At the ML-r2SCAN+rVV10 with HSE06 band edges level, a Ta(110) coating on Sr2TiO4(001) (K2NiF4 structure) shows an electron barrier of -0.3 eV. At the ML-r2SCAN+rVV10 with HSE06 band edges level, a TiN(001) coating on CaCO3(10−14) (calcite structure) shows an electron barrier of 2.2 eV. At the ML-r2SCAN+rVV10 with HSE06 band edges level, Ga(010) on C(111) (diamond structure) shows an electron barrier of 3.9 eV. According to ML-r2SCAN+rVV10 with HSE06 band edges, Ti(0001) on HfSiO4(101) (zircon structure) has an electron barrier of 2.5 eV. At the ML-r2SCAN+rVV10 with HSE06 band edges level, an Ir(111) coating on AlPO4(10−12) (berlinite structure) shows an electron barrier of 3.4 eV. According to ML-r2SCAN+rVV10 with HSE06 band edges, a Pt(001) coating on KTaO3(110) (cubic perovskite structure) has an electron barrier of 0.3 eV. At the ML-r2SCAN+rVV10 with HSE06 band edges level, a Sn(100) coating on MgTiO3(10−14) (ilmenite structure) shows an electron barrier of 1.0 eV. According to ML-r2SCAN+rVV10 with HSE06 band edges, Pd(111) on Y2Si2O7(110) (thortveitite structure) has an electron barrier of 3.1 eV. According to ML-r2SCAN+rVV10 with HSE06 band edges, a Cr(110) coating on BaSO4(100) (baryte structure) has an electron barrier of 2.9 eV. According to ML-r2SCAN+rVV10 with HSE06 band edges, Co(0001) on Y2SiO5(001) (X2 oxyorthosilicate structure) has an electron barrier of 3.2 eV. At the ML-r2SCAN+rVV10 with HSE06 band edges level, an Ag(111) coating on LaOBr(001) (matlockite structure) shows an electron barrier of 1.4 eV. At the ML-r2SCAN+rVV10 with HSE06 band edges level, a TiAl(101) coating on PbO(001) (litharge structure) shows an electron barrier of 0.6 eV. At the ML-r2SCAN+rVV10 with HSE06 band edges level, Cu(001) on Li2O(111) (antifluorite structure) shows an electron barrier of 4.6 eV. According to ML-r2SCAN+rVV10 with HSE06 band edges, an Os(0001) coating on SrMoO4(112) (scheelite structure) has an electron barrier of 1.2 eV. According to ML-r2SCAN+rVV10 with HSE06 band edges, a Cu3Au(111) coating on ZrO2-terminated BaZrO3(001) (cubic perovskite structure) has an electron barrier of 1.9 eV. At the ML-r2SCAN+rVV10 with HSE06 band edges level, a TiN(001) coating on BaO-terminated BaZrO3(001) (cubic perovskite structure) shows an electron barrier of 0.6 eV. According to ML-r2SCAN+rVV10 with HSE06 band edges, a Ti(0001) coating on ZrO2(210) (polar orthorhombic hafnia structure) has an electron barrier of 1.0 eV. At the ML-r2SCAN+rVV10 with HSE06 band edges level, a CuAu(101) coating on Sr2TiO4(001) (K2NiF4 structure) shows an electron barrier of 1.2 eV. At the ML-r2SCAN+rVV10 with HSE06 band edges level, a Fe(110) coating on SnO2(101) (rutile structure) shows an electron barrier of -0.2 eV. According to ML-r2SCAN+rVV10 with HSE06 band edges, an In(101) coating on Y2Si2O7(110) (thortveitite structure) has an electron barrier of 2.2 eV. At the ML-r2SCAN+rVV10 with HSE06 band edges level, a Cu(001) coating on YTaO4(010) (M′-fergusonite structure) shows an electron barrier of 1.0 eV. According to ML-r2SCAN+rVV10 with HSE06 band edges, a TiN(001) coating on Al2O3(0001) (corundum structure) has an electron barrier of 3.7 eV. According to ML-r2SCAN+rVV10 with HSE06 band edges, a Fe(110) coating on KCl(001) (rock salt structure) has an electron barrier of 2.3 eV.